Surrogate-model predictions

crystal  method  remark  result
Ba(110) on Si-ended CoSi(111) (FeSi structure)  ML-estimated r2SCAN+rVV10  this method has passed no lab check, and failed one on pairs that react  ideal work of separation (W_sep) 2.5 J m⁻²
YSi (111) on top of ScB₂ (0001)  ML-estimated r2SCAN+rVV10  -  separation work 3.73 J m⁻²
RuGa₂ (111) on top of BaSe (100)  ML-estimated r2SCAN+rVV10  -  separation work 0.74 J m⁻²
tetragonal MoO₂ (100) on top of fcc Co (110)  ML-estimated r2SCAN+rVV10  -  separation work 1.83 J m⁻²
F-43m NiMnSb(110) on I41/amd Sn(100)  ML-estimated r2SCAN+rVV10  -  separation work 1.49 J m⁻²
Cu (100) on top of LaNi₂ (110)  ML-estimated r2SCAN+rVV10  -  separation work 3.25 J m⁻²
PbSe (111) on top of hexagonal ZnS (0001)B  ML-estimated r2SCAN+rVV10  -  separation work 0.34 J m⁻²
YRh₂ (111) on top of ScCl₃ (0001)  ML-estimated r2SCAN+rVV10  this method failed a lab check: work of separation  separation work 0.87 J m⁻²
Sn (110) on top of Ba₂ZnO₃ (001)  ML-estimated r2SCAN+rVV10  this method failed a lab check: work of separation  separation work 0.9 J m⁻²
fcc Co (110) on top of trigonal GeO₂ (101̄0)  ML-estimated r2SCAN+rVV10  this method failed a lab check: work of separation  separation work 2.47 J m⁻²
V₃Si (100) on top of MgF₂ (100)  ML-estimated r2SCAN+rVV10  this method failed a lab check: work of separation  separation work 0.98 J m⁻²
Au(111) on Ta2O5(111) (B-type pentoxide structure)  ML-estimated r2SCAN+rVV10  this method failed a lab check: a work of adhesion's change between two substrates  ideal work of separation (W_sep) 0.5 J m⁻²
P4/mbm Nb3B2(111) on Cmcm YGe(111)  ML-estimated r2SCAN+rVV10  -  separation work 2.97 J m⁻²
Pt(001) on ZnTiO3(0001) (ilmenite structure)  ML-estimated r2SCAN+rVV10  this method failed a lab check: a work of adhesion's change between two substrates  ideal work of separation (W_sep) 1.22 J m⁻²
Fm-3m ThGe(100) on Pnma Cr3C2(001)  ML-estimated r2SCAN+rVV10  -  separation work 3.11 J m⁻²
Im-3m Ir3Ge7(110) on I4/mcm Mo5Ge3(110)  ML-estimated r2SCAN+rVV10  -  separation work 3.25 J m⁻²
VNi₃ (001) on top of ZnAs₂ (100)  ML-estimated r2SCAN+rVV10  this method failed a lab check: work of separation  separation work 2.07 J m⁻²
MgBr₂ (0001) on top of Ag₃PSe₄ (010)  ML-estimated r2SCAN+rVV10  -  separation work 0.21 J m⁻²
I-43d Y2C3(110) on Pm-3m Ni3Ge(110)  ML-estimated r2SCAN+rVV10  -  separation work 3.55 J m⁻²
YbSi₂ (112̄0) on top of WC (101̄0)  ML-estimated r2SCAN+rVV10  -  separation work 2.81 J m⁻²
P-4m2 HgCdTe2(001) [zincblende (100)] on I-4 BPO4(100)  ML-estimated r2SCAN+rVV10  -  separation work 0.21 J m⁻²
P-3m1 TiSe2(0001) on P63/mmc Hf(10-10)  ML-estimated r2SCAN+rVV10  -  separation work 2.29 J m⁻²
Pt (110) on top of Th₂N₂Te (101)  ML-estimated r2SCAN+rVV10  this method failed a lab check: work of separation  separation work 2.22 J m⁻²
LaRh₂ (110) on top of SrO (100)  ML-estimated r2SCAN+rVV10  this method failed a lab check: work of separation  separation work 1.47 J m⁻²